# Predictions of a model fitted to DFT

At the ML-DFT (r2SCAN) level, an isolated Ga impurity in Mo (molybdenum) shows a solution enthalpy referenced to the pure solute element of -0.2 eV.
According to ML-r2SCAN+rVV10, C₂₄H₃₇AuBe₄S₁₀ [P1̄, no. 2] has a hole mass of 5 mₑ.
At the ML-r2SCAN+rVV10 level, In₃CdAsS₄ [C222₁, no. 20] shows a static εr of 10.
According to ML-DFT (r2SCAN), Si₀.₇₂Sr₀.₁₁Ta₀.₁Ti₀.₀₇O₁.₃₄N₀.₄ glass (remark: a learned potential made the glass) has an estimated band gap including tail states of 2.5 eV.
According to ML-hybrid DFT (HSE06), amorphous Sb97Al3 oxynitride with 35% N (remark: a learned potential made the glass) has an estimated band gap including tail states of 2.5 eV.
According to ML-r2SCAN+U+rVV10, with HSE06's ε∞, MoSnTeO₆ [P2₁2₁2, no. 18] has a static εr of 23.
According to ML-DFT (r2SCAN), In₃YO₆ [Ibca, no. 73] has a conduction-band effective mass of 0.3 mₑ.
According to ML-DFT (r2SCAN), the Ga₂Si(012) surface [Pnma, no. 62] has a work function of 4.3 eV.
At the ML-r2SCAN+rVV10 level, SnGe₂As₃Se₃ [P3̄m1, no. 164] shows a modulus of rigidity (G) of 19 GPa.
According to ML-r2SCAN with hybrid band edges, a-La₀.₈Hf₀.₂O₁.₆/GaN (remark: a learned potential made the glass; this method failed a lab check) has a conduction band offset (La₀.₈Hf₀.₂O₁.₆ relative to GaN) of 1.8 eV.
At the ML-HSE06 with spin–orbit coupling level, the interface of In₀.₅Ga₀.₅As with In₀.₂₅Al₀.₇₅As, strained to InAs₀.₀₆₂₅P₀.₉₃₇₅ (110) (remark: this method failed a lab check) shows a valence-band offset (In₀.₅Ga₀.₅As minus In₀.₂₅Al₀.₇₅As) of 0.3 eV.
According to ML-DFT (r2SCAN), BiFeSc₄ [C2/c, no. 15] has a Drude plasma frequency of 1.5 eV.
At the ML-DFT (r2SCAN) level, the CaLiSb(100) surface [F4̄3m, no. 216] shows an ionization energy of 3.7 eV.
At the ML-r2SCAN+rVV10 level, the (101) surface of KLiMnSe2 [I-4m2] (from the bulk band edges) shows an ionization energy of 4.2 eV.
According to ML-r2SCAN+U+rVV10, KRbLi₂Cl₆ [P1̄, no. 2] has a hole mass of 5 mₑ.
At the ML-r2SCAN+U level, the Ni₄ScO₈(011̄2) surface [R3̄m, no. 166] shows a surface energy γ of 1.0 J m-2.
At the ML-DFT (r2SCAN) level, the (010) face of Cs₂S₂ (dicesium disulfide) [Pbam, no. 55] shows an ionization energy of 3.0 eV.
At the ML-r2SCAN+rVV10 with HSE06 band edges level, Pm-3m HoHg(110) on P42/nmc ZrO2(001) (remark: this method failed a lab check; 4f levels left out) shows an n-type Schottky barrier height of 0.8 eV.
According to ML-DFT (r2SCAN), amorphous Hf52Al42Ta6 oxide (remark: a learned potential made the glass) has a static dielectric constant of 15.
According to ML-r2SCAN+rVV10 with HSE06 band edges, Pm-3m VRh3(100) on Pnma MoO3(100) (remark: this method failed a lab check) has an n-type Schottky barrier height of 0.2 eV.
According to ML-r2SCAN+rVV10, Al₀.₈₅Si₀.₁₅O₀.₈₉N₀.₄₆ glass (remark: a learned potential made the glass) has a formation energy of -2.5 eV atom⁻¹.
According to ML-r2SCAN with HSE06 band edges, Cr in contact with Ge(001) (remark: this method failed a lab check) has an n-type Schottky barrier height of 0.6 eV.
At the ML-DFT (r2SCAN) level, the MoTi₂N₄(001) surface [P2/m, no. 10] shows a work function of 4.8 eV.
According to ML-r2SCAN+rVV10, bilayer YCBr (remark: this method failed a lab check) has a work of adhesion of 0.23 J m-2.
At the ML-r2SCAN+rVV10 with HSE06 band edges level, the Te_V defect in V₂Ag₂Te₃ [P6₃/mmc, no. 194] (remark: further charges may be stable) shows a charge-state transition level (+1/0) referenced to the VBM of 0.4 eV.
According to ML-r2SCAN+U, Mo₂MnKO₈ [C2/m, no. 12] has a hole mass of 12 mₑ.
According to ML-r2SCAN+rVV10, In₃LaTe₄ [R3̄m, no. 166] has a bulk modulus K of 36 GPa.
At the ML-DFT-PBEsol level, Chevrel-phase Mo₃CoS₄ [P1̄, no. 2] shows a bulk modulus K of 115 GPa.
According to ML-r2SCAN+rVV10, amorphous Ge61Ca39 oxynitride with 35% N (remark: a learned potential made the glass) has a ρ of 4.1 g/cm^3.
At the ML-hybrid DFT (HSE06) level, SbS₈Br₃ [P1̄, no. 2] shows an estimated bandgap energy of 2.9 eV.
According to ML-DFT (r2SCAN), the Ag₄Mg₆Eu(0001) surface [P6̄m2, no. 187] has a surface energy γ of 0.8 J m-2.
According to ML-DFT (r2SCAN), the Na₃BSe₃(101̄0) surface [P6₃/m, no. 176] has a surface energy γ of 0.2 J m-2.